According to ML-r2SCAN+rVV10 with HSE06 band edges, Se vacancy in Mg3ZnSe4 (space group P-43m) (in the growth that favours it most) (remark: further charges may be stable) has a defect formation energy with E_F halfway between the VBM and CBM of 2.46 eV.
According to an ML model of the study of a defect (r2SCAN, against HSE06's band edges), interstitial Cl in RaLaAl3O7 (space group Cmm2) (remark: further charges may be stable) has a formation energy of the defect with the Fermi level at mid-gap, under growth conditions that favour it of 1.94 eV.
According to ML-r2SCAN+rVV10 with HSE06 band edges, substitutional Br on the S site (BrS) in BeIn₂Se₂S₂ (space group P1, triclinic) (at the defect's most favorable μ limit) (remark: further charges may be stable) has a defect formation energy with E_F halfway between the VBM and CBM of 0.53 eV.
According to an ML model of the study of a defect (r2SCAN, against HSE06's band edges, with one trapped carrier's self-interaction removed), interstitial In in Bi14MoO24 (space group P1) (remark: further charges may be stable) has a formation energy of the defect with the Fermi level at mid-gap, under growth conditions that favour it of 1.58 eV.
According to an ML model of the study of a defect (r2SCAN, against HSE06's band edges, with one trapped carrier's self-interaction removed), Ra vacancy in RaTa2O6 (space group P-31m) (remark: further charges may be stable) has a formation energy of the defect with the Fermi level at mid-gap, under growth conditions that favour it of 0.91 eV.
At the ML-r2SCAN with HSE06 band edges level, substitutional P on the Si site (PSi) in Zn₂Si₂SbAs₃ (space group C2, monoclinic) (at the defect's most favorable μ limit) (remark: further charges may be stable) shows a defect formation energy with E_F halfway between the VBM and CBM of 1.59 eV.
At the ML-r2SCAN with HSE06 band edges level, a Te-on-Ge antisite defect (TeGe) in BaGeTeO₆ (space group P312, trigonal) (at the defect's most favorable μ limit) (remark: further charges may be stable) shows a defect formation energy with E_F halfway between the VBM and CBM of 0.32 eV.
According to ML-r2SCAN with HSE06 band edges, substitutional Pb on the Bi site (PbBi) in Bi₂Si₃S₉ (space group P6₃/m, hexagonal) (at the defect's most favorable μ limit) (remark: further charges may be stable) has a defect formation energy with E_F halfway between the VBM and CBM of 0.11 eV.
According to ML-r2SCAN+rVV10 with HSE06 band edges, a S interstitial (Sᵢ) in MgS (magnesium monosulfide) (space group P6₃/mmc, hexagonal) (at the defect's most favorable μ limit) (remark: further charges may be stable) has a defect formation energy with E_F halfway between the VBM and CBM of 2.23 eV.
According to ML-r2SCAN+rVV10 with HSE06 band edges, substitutional Al on the Sn site (AlSn) in ordered Sn₀.₅Si₀.₅Se (space group Pmc2₁, orthorhombic) (at the defect's most favorable μ limit) (remark: further charges may be stable) has a defect formation energy with E_F halfway between the VBM and CBM of 1.50 eV.
At the ML-r2SCAN+rVV10 with HSE06 band edges level, O on As's site in La2Ca3As4 (space group P21/c) (in the growth that favours it most) (remark: further charges may be stable) shows a defect formation energy with E_F halfway between the VBM and CBM of 1.05 eV.
At the ML-r2SCAN with HSE06 band edges level, O vacancy in NaNdPdO3 (space group C2/m) (in the growth that favours it most) (remark: further charges may be stable) shows a defect formation energy with E_F halfway between the VBM and CBM of 1.55 eV.